Neural-network predictions:

Task: estimate the ML-r²SCAN+rVV10 and r²SCAN result for PtMoSeS3 (space group P-6m2).
Answer: maximum g33 over all directions 6 mV m/N

Q: What does ML-DFT-r2SCAN give for orthorhombic Al₆V₂Mg₃ (space group Pmmn, orthorhombic)?
A: The cohesive energy of the solid is 3.39 eV/atom.

Task: estimate the ML-r²SCAN+rVV10 with HSE06 band edges result for BaCO₃(101)/MnPS₃(001).
Answer: conduction band discontinuity ΔEc (positive if higher in BaCO₃) 3.69 eV

Task: estimate the ML-DFT-r2SCAN result for tetragonal MgHfCa₆Ge₂Sb₄ (space group P4mm, tetragonal).
Answer: Im ε_inter at ħω = 5 eV 8.7

Task: estimate the ML-r²SCAN+rVV10 shifted to the HSE06 gap result for monoclinic PbTl₂K₂Cl₆ (space group C2/m, monoclinic).
Answer: double refraction at long wavelengths 0.050

Q: What does ML-DFT-r2SCAN give for rhombohedral RhMg₂BiO₆ (space group R3, rhombohedral)?
A: The energy separation to the next conduction band is 2.37 eV.

Task: estimate the ML-DFT-r2SCAN result for monoclinic Mg₂CaF₆ (space group C2/m, monoclinic).
Answer: m*_pol (electron) 1.62 mₑ

Task: estimate the ML-r²SCAN+rVV10 result for hexagonal Au₂Ba₂GeSi (space group P6̄m2, hexagonal).
Answer: Im ε_inter at ħω = 3 eV 4.71

Q: What does ML-r²SCAN+rVV10 give for monoclinic Co₂Fe₅V₉S₉ (space group Cm, monoclinic)?
A: The Im ε_inter at ħω = 0.5 eV is 38.0.

Q: What does ML-DFT-r2SCAN give for monoclinic Au₄SrCa₅ (space group C2/m, monoclinic)?
A: The elastic constant C44 is 15.7 GPa.

Q: What does ML-r²SCAN and r²SCAN+rVV10 give for tetragonal Be₃MgS₄ (space group I4̄2m, tetragonal)?
A: The ionic contribution to the dielectric constant is 2.53.

Task: estimate the ML-r²SCAN+rVV10 result for monoclinic Pb₃ZrSe₆S₂ (space group Cc, monoclinic).
Answer: predicted hydrostatic deformation potential of the lowest direct gap (dE/d ln V) 1.23 eV

Task: estimate the ML-DFT-r2SCAN result for Cu3SeO2 (space group Cmcm).
Answer: Im ε_inter at ħω = 5 eV 4.67

Task: estimate the ML-DFT-r2SCAN result for orthorhombic Fe₁₂Gd (space group Imm2, orthorhombic).
Answer: Im ε_inter at ħω = 1 eV 35.2

Task: estimate the ML-DFT-HSE06 result for colquiriite-type GaCaLiF₆.
Answer: refractive index 1.417

Q: What does ML-DFT-r2SCAN give for trigonal Ni₂AlLa₂Y (space group P3̄m1, trigonal)?
A: The elastic constant C33 is 73 GPa.